KRbPrLuS4O16 [P-3] by ML-DFT-r2SCAN → energy separation to the next conduction band 0.0 eV
HgSnAg$_3$Al$_3$Te$_7$ [#147] by ML-r2SCAN+rVV10 → energy separation to the next conduction band 0.5 eV